Surrogate-model predictions

TiIr3 (111)/BaMoO3 (111) junction | estimated r²SCAN+rVV10 | work of separation: 4.12 J m-2
Pm-3m FeNi3(111) on P63/mmc MoS2(0001) | estimated r²SCAN+rVV10 (remark: this method failed a lab check: work of separation) | work of separation: 1.46 J m-2
BeO2H2 (001)/SiC (110) [F-43m] junction | estimated r²SCAN+rVV10 | work of separation: 2.86 J m-2
Th (111)/Mo5Si3 (101) junction | estimated r²SCAN+rVV10 | work of separation: 3.37 J m-2
CoAl (110)/TaN-terminated ε-TaN-type TaN (0001) | estimated r²SCAN+rVV10 (remark: this method has passed no lab check, and failed one on pairs that react) | work of separation: 2.65 J m-2
ZrSiSe (001)/SrO (100) junction | estimated r²SCAN+rVV10 (remark: this method failed a lab check: work of separation) | work of separation: 0.58 J m-2
I4/mcm Mo5Si3(110) on I4/mcm W2B(211) | estimated r²SCAN+rVV10 | work of separation: 4.85 J m-2
hexagonal ZnS (0001)A [4H polytype]/La3TaO7 (110) junction | estimated r²SCAN+rVV10 | work of separation: 1.48 J m-2
YB4 (110)/Mo2GaC (0001) junction | estimated r²SCAN+rVV10 | work of separation: 4.58 J m-2
LaFeO3 (100)/cubic ZnS (100) junction | estimated r²SCAN+rVV10 | work of separation: 0.97 J m-2
AlN (11-20)/ScNiBi (110) junction | estimated r²SCAN+rVV10 | work of separation: 1.63 J m-2
α-W (111)/SiS2 (010) junction | estimated r²SCAN+rVV10 (remark: this method failed a lab check: work of separation) | work of separation: 2.1 J m-2
PdCu3 (111)/YSi (010) junction | estimated r²SCAN+rVV10 | work of separation: 2.87 J m-2
La (111)/C-terminated WC (0001) | estimated r²SCAN+rVV10 (remark: this method has passed no lab check, and failed one on pairs that react) | work of separation: 5.26 J m-2
NbRh3 (111)/ErMg (111) junction | estimated r²SCAN+rVV10 | work of separation: 3.79 J m-2
I4/mmm TiAl3(112) on Pbca HfO2(011) | estimated r²SCAN+rVV10 (remark: this method failed a lab check: work of separation) | work of separation: 1.46 J m-2
ZnO (10-10)/monoclinic HfZrO4 (10-2) [ferroelectric hafnia (210)] junction | estimated r²SCAN+rVV10 | work of separation: 1.65 J m-2
VTc (110)/Ca2V2O7 (001) junction | estimated r²SCAN+rVV10 (remark: this method failed a lab check: work of separation) | work of separation: 1.93 J m-2
PdAs2 (110)/InAs (110) junction | estimated r²SCAN+rVV10 (remark: this method failed a lab check: work of separation) | work of separation: 1.19 J m-2
P-3m1 La2O3(0001) on P21 Te2O5(100) | estimated r²SCAN+rVV10 | work of separation: 1.23 J m-2
YB12 (100)/RuO2 (100) junction | estimated r²SCAN+rVV10 | work of separation: 3.66 J m-2
AgCoO2 (0001)/Ta3N5 (001) junction | estimated r²SCAN+rVV10 | work of separation: 1.85 J m-2
Ir (111)/Y-terminated YB2 (11−21) | estimated r²SCAN+rVV10 (remark: this method has passed no lab check, and failed one on pairs that react) | work of separation: 3.48 J m-2
I4/mmm In(101) on P-6m2 ZrTe(10-11) | estimated r²SCAN+rVV10 | work of separation: 1.72 J m-2